Within ML-r2SCAN+rVV10, KSrPuCl6 [P-31c] is found to have an electron density-of-states effective mass of 23.2 m₀.
(OF3)(PF6) [R3] was studied in ML-r2SCAN+rVV10, where its electron density-of-states effective mass equals 12.8 m₀.
Within ML-r2SCAN+rVV10, Mg6MnBiBS11 [P21/c] is found to have an electron density-of-states effective mass of 3.2 m₀.
Within ML-r2SCAN+rVV10, C28H36N2O4Se2 [P-1] is found to have an electron density-of-states effective mass of 6.4 m₀.
Within ML-r2SCAN+rVV10, KNa2CuS2 [I4/mmm] is found to have an electron density-of-states effective mass of 0.47 m₀.
CsGeHSe2O7 [P21/m] was studied in ML-r2SCAN+U, where its electron density-of-states effective mass equals 1.39 m₀.
Ba3Sc3CoP6O25 [C2] was studied in ML-r2SCAN+U, where its electron density-of-states effective mass equals 14.8 m₀.
Within ML-r2SCAN+rVV10, BiSb3Te3S3 [Cm] is found to have an electron density-of-states effective mass of 0.233 m₀.